Estimated by a model fitted to DFT

surrogate HSE run on quartz (SiO2) (space group P3221), complex of magnesium incorporated on the silicon sublattice and tellurium incorporated on the oxygen sublattice finished: Eb (neutral defects, positive if bound) = 5.01 eV